Crystal	Symmetry	Functional	Splitting between the lowest and second-lowest conduction bands [eV]
Cs₃Gd₂Au₃O₂F₂₀	Ibca	ML-DFT (r2SCAN)	0.0
In6MoO12	R-3	ML-DFT (r2SCAN)	0.1
Tl₂B₁₂H₁₂	Fm3̄	ML-DFT (r2SCAN)	0.1
BOF	Amm2	ML-r2SCAN+rVV10	1.8
AgLaS₄O₁₄	P2₁/c	ML-DFT (r2SCAN)	0.0
Ge₁₅H₁₃Cl₂NOS	P1̄	ML-r2SCAN+rVV10	0.1
Na₅Li₆V₅Ag₄Se₂₀	P1	ML-r2SCAN+rVV10	0.0
FrCaAu₂Se₂	C2/m	ML-r2SCAN+rVV10	0.8